Surrogate-model predictions

wurtzite GaN [P63mc], 1NN complex of one Cr atom in an interstitial position with substitutional Ta on the Ga site by ML-HSE06 => energy gain upon Ta_Ga(+1) + Cr_i(0) → Ta_Ga–Cr_i(+1) 0.97 eV
monoclinic HfO2, Ta on the Hf sublattice adjacent to Se substituting for O by surrogate HSE06 => binding energy (attraction positive) for Se_O(+2) + Ta_Hf(+1) → Se_O–Ta_Hf(+3) -0.33 eV
monoclinic ZrO2, complex of substitutional Cd on the Zr sublattice and Mn in place of one Zr atom by ML-HSE06 (remark: shallow levels aren't counted) => ε(-2/-3) − E_V 2.36 eV
zinc-blende SiC, nearest-neighbor pair of a Te_Si substitution and a Re atom occupying a C site by ML-HSE06 => charge-neutral pair binding energy 1.05 eV